Note: every value here is a machine-learned estimate of the named method's result; none was calculated or measured. Some random noise has been added.

For an interface between V3Ir (relaxed from COD 1523683) and silicon(100) containing a single Te atom replacing Si (remark: an idealized interface), the bulk-to-interface transfer energy (dopant energy at the best interface site minus that in the semiconductor) expected from ML-predicted r2SCAN is about -2.34 eV.
For the incremental binding energy (separate cluster and interstitial minus the combined complex, all neutral) for diamond-cubic Ge (Fd-3m) containing a single Nb interstitial attached to a complex of one vacancy and one N on adjoining lattice sites, the ML-predicted HSE06 value is about 4.37 eV.
The ML-predicted r2SCAN prediction for the dopant segregation energy (best interface site relative to the semiconductor interior, negative if the interface is preferred) of an extra F atom between lattice sites at the plane of contact between aluminum and silicon(111) (remark: an idealized interface) is about -2.4 eV.
The value we adopt for the ML-predicted HSE06 binding energy (positive if they attract) (between neutral defects) of a pair made of substitutional Sr and a H interstitial (Sr_Si–H_i) in Si-I is about 2.0 eV.
In the case of a vacancy with three P and one Al on neighbouring lattice sites in Si (silicon) (remark: all defects neutral), the total cluster binding energy from ML-predicted HSE06 is about 5.9 eV.
Modelling a defect pair of a Ti interstitial and a Bi atom occupying a N lattice site (Ti_i–Bi_N) in β-Si3N4 with ML-predicted HSE06, one finds that the binding energy (positive if they attract) (between neutral defects) is -0.9 eV.
ML-predicted r2SCAN relaxed separation energy per unit area for yttrium oxide (110) (bixbyite type) coated with palladium(001), with 0.80 ML of Mg at the boundary (remark: not checked against measurements): 1.8 J/m².
Estimated E_bind (neutral defects, positive if bound) for a defect pair of Ru at an interstitial site and vanadium at an interstitial site in 4H-carborundum (ML-predicted HSE06): 1.82 eV.
Method: ML-predicted HSE06; property: pair binding energy for neutral defects (> 0 is attractive); structure: interstitial C next to interstitial vanadium in zinc-blende SiGe (F-43m, an ordered alloy); value: 1.77 eV.
Evaluating the binding energy of the complex for neutral defects (energy released on pairing) for the vacancy–F complex (V_Zn–F_i) in zinc-blende ZnTe with ML-predicted HSE06 gives 1.03 eV.
For titanium nitride (001) in contact with divanadium carbide (110) (ζ-Fe2N type) across an interface containing B at a coverage of 0.12 ML (remark: this method has passed no lab check, and failed one on pairs that react), the work of separation (relaxed separated slabs minus the joined interface, per unit area, with the impurity on its preferred side) expected from ML-predicted r²SCAN+rVV10 is about 3.3 J/m².
The work of separation (relaxed separated slabs minus the joined interface, per unit area, with the impurity on its preferred side) for gold(111) in contact with aluminum fluoride (11-20) (rhombohedral trifluoride type) across an interface containing 1.2e15 atoms/cm² of Cl (remark: not checked against measurements), according to ML-predicted r2SCAN, is 0.06 J/m².
Result for the In_Si-Nbᵢ complex in zinc blende SiGe (F4̄3m, ordered arrangement of the alloy atoms), ML-predicted HSE06 level, association energy (neutral pair from neutral constituents, positive if bound): 1.1 eV.
Q: What is the ML-predicted r²SCAN+rVV10 work of separation (relaxed separated slabs minus the joined interface, per unit area, with the impurity on its preferred side) for silver(001) on iridium oxide (100) (rutile type) with 11.8 atoms/nm² of B between them (remark: this method has passed no lab check, and failed one on pairs that react)? A: about 2.13 J/m².
For Al-ended Ti2AlC(0001) (211 MAX type) coated with titanium nitride (001), with an amount of H equivalent to 1/3 ML at the boundary (remark: this method has passed no lab check, and failed one on pairs that react), the work of separation (relaxed separated slabs minus the joined interface, per unit area, with the impurity on its preferred side) expected from ML-predicted r²SCAN+rVV10 is about 1.23 J/m².
Evaluating the E$_{bind}$ (positive means attraction) for neutral defects for the $\mathrm{Cl_{Si}}$–$\mathrm{Cd_{Si}}$ pair in diamond cubic Si (#227) with ML-predicted HSE06 gives 2.5 eV.
As for Sb on Al's site next to Te on O's site in α-Al2O3 (R-3c), the E_bind (isolated defects minus complex) for neutral pair from neutral constituents with ML-predicted HSE06 comes out at 0.6 eV.
Note on Cu on Si's site next to W on Si's site in diamond cubic Si (Fd-3m): pairing energy for neutral defects (isolated defects minus complex) with ML-predicted HSE06 is 1.1 eV.
